Compound  Space group  Case  Theory  Remark  Result
NiSi/InAlAs2(001) interface  -  -  ML-DFT (r2SCAN)  -  interface energy per unit area 1.32 J m-2
orthorhombic LaAu10Bi  Pmmm, no. 47  -  ML-DFT (r2SCAN)  -  E_form -0.23 eV per atom
junction between AlGaAs (6.25% Al) and In0.0625Al0.875Ga0.0625As on InP(001)  -  -  ML-HSE06 + spin-orbit coupling  this method failed a lab check  CBO (In0.0625Al0.875Ga0.0625As − Al0.0625Ga0.9375As) 0.41 eV
a-Si39As10Sb51 (at.%)  -  -  ML-r2SCAN+D3  a learned potential made the glass  E_form -0.01 eV per atom
orthorhombic Al2WO6 (001) surface  Pbcn, no. 60  -  ML-r2SCAN+U  -  valence band maximum below the vacuum level 7.94 eV
Fe3TeO6  R-3  (11-20) surface  ML-DFT (r2SCAN)  -  valence band maximum below the vacuum level 4.71 eV
orthorhombic Y6Ag2Al  Immm, no. 71  -  ML-DFT (r2SCAN)  -  ħω_p 1.48 eV
rhombohedral K3Mg2TeO3F7  R3, no. 146  -  ML-DFT (r2SCAN)  -  valence-band hole effective mass 15.5 m₀
tetragonal Mg4Pd  P4/nbm, no. 125  -  ML-DFT (r2SCAN)  -  compression modulus 51.1 GPa
LaAlO3(11−20) (rhombohedral perovskite type) covered by Ir(001)  -  -  ML-r2SCAN+rVV10 with HSE06 band edges  -  electron injection barrier 2.15 eV
orthorhombic Cu2NiF5  Cmcm, no. 63  -  ML-DFT (r2SCAN)  -  shear modulus of elasticity 19.8 GPa
cubic TaC(100)/rhombohedral LaAlO3(10-14)  -  -  ML-r2SCAN+rVV10  this method failed a lab check  interfacial work of separation 1.52 J m-2
tetragonal NiIn2O4 (001) surface  P4122, no. 91  -  ML-r2SCAN+rVV10  -  valence band maximum below the vacuum level 5.37 eV
triclinic Na3Li(C2O4)2  P1, no. 1  -  ML-hybrid DFT (HSE06)  -  estimated energy band gap 5.07 eV
amorphous Ni41W36B23  -  -  ML-DFT (r2SCAN)  a learned potential made the glass  mass density ρ_m 13.52 g cm⁻³
Hf4GePN2  P-6m2  -  ML-DFT (r2SCAN)  -  E_form -1.39 eV per atom
F-43m GaAs(110) on I-43d Sc4C3(100)  -  -  ML-r2SCAN+rVV10  this method failed a lab check  interfacial work of separation 1.68 J m-2
Rb3CuBr5  I4/mcm  -  ML-r2SCAN+U+rVV10  -  valence-band hole effective mass 3.7 m₀
a-As11Sb19Se70 (at.%)  -  -  an ML model of a learned potential  -  ρ_mass 4.78 g cm⁻³
tetragonal Sr3Al (101) surface  P4/mmm, no. 123  -  ML-r2SCAN+rVV10  -  E_vac − E_F 2.69 eV
junction between GaAs and ZnMgS (87.5% Zn) on GaAs(001)  -  -  ML-HSE06 + spin-orbit coupling  this method failed a lab check  VBO (GaAs − Zn0.875Mg0.125S) 1.49 eV
Pt2Si/GaN(0001) interface  -  -  ML-DFT (r2SCAN)  -  interface energy per unit area 1.31 J m-2
Ho2AgGe6  Amm2  -  ML-DFT (r2SCAN)  -  electrical resistivity at 300 K 45.4 micro-ohm cm
monoclinic LaHfFe2  P2/c, no. 13  lanthanum–iron anti-site defect pair, charge: 0  ML-DFT (r2SCAN)  -  site-exchange energy for two neighboring atoms 2.43 eV